compound	space group	system	theory	remark	result
PtSn4 on H-terminated diamond(110)	-	-	ML-r2SCAN with HSE06 band edges	this method failed a lab check	electron barrier 4.91 eV
scandium iodide (ScI3)	R-3, #148	(10-17) surface, from the bulk band edges	ML-HSE06 hybrid DFT	-	ionization energy 6.83 eV
(110) Mg2Sb3I surface	C2/c, #15	-	ML-r2SCAN+rVV10	-	surface energy 0.43 J/m2
PrVO4	I41/amd	-	ML-r2SCAN meta-GGA	-	shear modulus 41.1 GPa
LaGa3SnGe3O12	P21/m, #11	-	ML-r2SCAN and r2SCAN+rVV10	-	static permittivity 13.2
glassy YTaOxNy (Y:Ta = 55:45, O:N = 61:39)	-	-	an ML model of a learned potential	-	density 6.09 g/cm³
(0001) FeNb4Te8 surface	P63/mmc, #194	-	ML-RPBE	-	adsorption energy of O by RPBE 0.34 eV
Zr2Ni/ZnTe (110) contact	-	-	ML-r2SCAN meta-GGA	-	interface energy 0.16 J/m²
Ru3Te5	Cm, #8	Ru–Te antisite pair, charge: 0	ML-r2SCAN meta-GGA	-	energy to exchange two nearby atoms 3.98 eV
monolayer MoSe2 on Hf(0001)	-	-	ML-r2SCAN+rVV10 with HSE06 band edges	this method failed a lab check	electron barrier 0.76 eV
K2Co(BO3)2·4H2O	P21/c	(10-2) surface, from the bulk band edges	ML-r2SCAN+U+rVV10	-	ionization energy 4.75 eV
RaV4O10	Pmm2, #25	-	ML-r2SCAN+U and HSE06	-	electronic permittivity 4.19